Calculated results with some random noise added

Task: estimate the approximate HSE06 result for Si on Hf's site next to a vacancy of O in monoclinic HfO2 (P21/c).
Answer: transition level ε(0/-) measured down from the CBM 1.49 eV

Task: estimate the approximate HSE06 result for a magnesium–titanium defect pair (Mg<sub>Zr</sub>–Ti<sub>Zr</sub>) in monoclinic ZrO<sub>2</sub> (P2<sub>1</sub>/c, No. 14) (remark: the host may rearrange around Mg_Zr–Ti_Zr(+2); the host may rearrange around Mg_Zr–Ti_Zr(+1)).
Answer: transition level ε(2+/+) measured from the VBM 0.25 eV

Q: What does approximate HSE06 give for a gallium–sodium defect pair (Ga<sub>Si</sub>–Na<sub>i</sub>) in quartz (SiO<sub>2</sub>) (P3<sub>2</sub>21, No. 154)?
A: The E<sub>bind</sub> (energy cost of separating the pair) for (Ga<sub>Si</sub>-Na<sub>i</sub>)<sup>+</sup> formed from Ga<sub>Si</sub><sup>0</sup> + Na<sub>i</sub><sup>+</sup> is 0.66 eV.

Q: What does approximate HSE06 give for a fluorine–scandium defect pair (F<sub>N</sub>–Sc<sub>Ga</sub>) in hexagonal GaN?
A: The E<sub>bind</sub> (energy cost of separating the pair) for Fermi level at the conduction band minimum is 0.65 eV.

Q: What does approximate HSE06 give for a tellurium–chlorine defect pair (Te<sub>Si</sub>–Cl<sub>i</sub>) in diamond cubic Si (Fd-3m, No. 227) (remark: Te_Si–Cl_i(+3) is lower with its parts further apart; at or just beyond a band edge in HSE06)?
A: The transition level ε(3+/+) measured from the VBM is -0.51 eV.

Q: What does approximate HSE06 give for C on Si's site next to Cl on C's site in 4H-SiC (P63mc) (remark: C_Si–Cl_C(-1) can rearrange into a lower defect; C_Si–Cl_C can rearrange into a lower defect)?
A: The E<sub>bind</sub> (energy cost of separating the pair) for (C<sub>Si</sub>-Cl<sub>C</sub>)<sup>-</sup> formed from C<sub>Si</sub><sup>0</sup> + Cl<sub>C</sub><sup>-</sup> is 2.19 eV.

Q: What does approximate HSE06 give for a beryllium–magnesium defect pair (Be<sub>B</sub>–Mg<sub>B</sub>) in hexagonal BN (remark: the host may rearrange around Be_B–Mg_B(+1); Be_B–Mg_B(0) has rearranged away from the named sites)?
A: The transition level ε(+/0) measured from the VBM is -0.05 eV.

Task: estimate the approximate HSE06 result for Mg on In's site next to a vacancy of In in zinc-blende InP (F-43m) (remark: Mg_In–v_In(0) can rearrange into a lower defect; the host may rearrange around Mg_In–v_In(0); Mg_In–v_In can rearrange into a lower defect; v_In can rearrange into a lower defect).
Answer: E<sub>bind</sub> (energy cost of separating the pair) for Fermi level in the middle of the gap 1.06 eV

Task: estimate the approximate HSE06 result for a germanium–titanium defect pair (Ge<sub>Al</sub>–Ti<sub>Al</sub>) in alpha-Al<sub>2</sub>O<sub>3</sub> (remark: some electrons of Ge_Al–Ti_Al(-3) may be the host's own).
Answer: transition level ε(2-/3-) measured down from the CBM 0.74 eV

Task: estimate the approximate HSE06 result for a magnesium–vacancy defect pair (Mg<sub>Ti</sub>–V<sub>Sr</sub>) in antiferrodistortive SrTiO<sub>3</sub> (remark: sensitive to the host's soft mode; the perfect host can distort, which the reference lacks; the host may rearrange around Mg_Ti–v_Sr(0); the host may rearrange around Mg_Ti(0); the host may rearrange around v_Sr(0)).
Answer: E<sub>bind</sub> (energy cost of separating the pair) for neutral pair from neutral constituents 1.06 eV

Task: estimate the approximate r²SCAN result for boron interstitial migration in diamond-cubic C (q = -1, unpaired electrons: 2).
Answer: migration barrier for 3D diffusion 3.79 eV

Q: What does approximate HSE06 give for Ca on Al's site next to Sc on Al's site in wurtzite AlN (P63mc)?
A: The E<sub>bind</sub> (energy cost of separating the pair) for Fermi level at the valence band maximum is -0.03 eV.

Task: estimate the approximate HSE06 result for a zinc–hydrogen defect pair (Zn<sub>In</sub>–H<sub>i</sub>) in cubic In<sub>2</sub>O<sub>3</sub>.
Answer: E<sub>bind</sub> (energy cost of separating the pair) for (Zn<sub>In</sub>-H<sub>i</sub>)<sup>0</sup> formed from Zn<sub>In</sub><sup>-</sup> + H<sub>i</sub><sup>+</sup> 0.52 eV

Q: What does approximate HSE06 give for a lithium–sulfur defect pair (Li<sub>Zn</sub>–S<sub>O</sub>) in B4 ZnO (remark: Li_Zn–S_O(+5) can rearrange into a lower defect; Li_Zn–S_O(+5) may not be converged; a level of Li_Zn(0) may be missing; Li_Zn probably holds its hole too weakly here; the host may rearrange around S_O(+2))?
A: The E<sub>bind</sub> (energy cost of separating the pair) for (Li<sub>Zn</sub>-S<sub>O</sub>)<sup>5+</sup> formed from Li<sub>Zn</sub><sup>0</sup> + S<sub>O</sub><sup>2+</sup> + 3 h⁺ is 2.78 eV.

Q: What does approximate HSE06 give for a carbon–oxygen defect pair (C<sub>S</sub>–O<sub>S</sub>) in tungstenite (WS<sub>2</sub>) (P6<sub>3</sub>/mmc, No. 194) (remark: C_S–O_S(-1) has its parts in two layers)?
A: The transition level ε(-/2-) measured from the VBM is 0.97 eV.

Q: What does approximate HSE06 give for an aluminum–lanthanum defect pair (Al<sub>Si</sub>–La<sub>Hf</sub>) in hafnon (HfSiO<sub>4</sub>) (remark: Al_Si–La_Hf can rearrange into a lower defect)?
A: The E<sub>bind</sub> (energy cost of separating the pair) for (Al<sub>Si</sub>-La<sub>Hf</sub>)<sup>+</sup> formed from Al<sub>Si</sub><sup>0</sup> + La<sub>Hf</sub><sup>+</sup> is -0.44 eV.

Task: estimate the approximate HSE06 result for N on Se's site next to a vacancy of W in 2H-WSe2 (P63/mmc).
Answer: transition level ε(-/2-) measured down from the CBM 1.15 eV

Q: What does approximate HSE06 give for a strontium–yttrium defect pair (Sr<sub>Hf</sub>–Y<sub>Hf</sub>) in ordered Hf<sub>0.5</sub>Zr<sub>0.5</sub>O<sub>2</sub> (Pc, No. 7) (long-range-ordered alloy) (remark: the host may rearrange around Sr_Hf–Y_Hf(+1); the host may rearrange around Sr_Hf(+1))?
A: The E<sub>bind</sub> (energy cost of separating the pair) for (Sr<sub>Hf</sub>-Y<sub>Hf</sub>)<sup>+</sup> formed from Sr<sub>Hf</sub><sup>+</sup> + Y<sub>Hf</sub><sup>0</sup> is 0.33 eV.

Q: What does approximate HSE06 give for Zr on Ga's site next to a vacancy of Ga in β-Ga2O3 (C2/m) (remark: the host may rearrange around Zr_Ga–v_Ga(+1); Zr_Ga–v_Ga can rearrange into a lower defect)?
A: The donor ionization energy (+/0) is 2.85 eV.